NaV4O9 (space group C2) was studied in ML-HSE06, where its estimated energy gap equals 1.91 eV.